{"compound": "FeBeSi", "space_group": "P6_3/mmc, hexagonal", "method": "ML-r2SCAN", "G [GPa]": 120}
{"compound": "Ta(111) [Im-3m] on top of ScVO4(101) [I4_1/amd]", "method": "ML-r²SCAN+rVV10 with HSE06 band edges", "remark": "this method failed a lab check", "n-type Schottky barrier [eV]": 0.29}
{"compound": "BaZrGe2O7", "space_group": "C2", "system": "(20-1) surface", "method": "ML-r2SCAN", "surface energy γ [J m-2]": 1.21}
{"compound": "a-Al0.56Hf0.36Ti0.08O1.72", "method": "ML-r2SCAN", "remark": "a learned potential made the glass", "ε(0)": 13.6}